Estimated by a model fitted to DFT

Task: estimate the estimated HSE06 result for an arsenic–iron defect pair (As_Ge–Feᵢ) in argutite (GeO₂).
Answer: binding energy (positive if they attract) (between neutral defects) 1.32 eV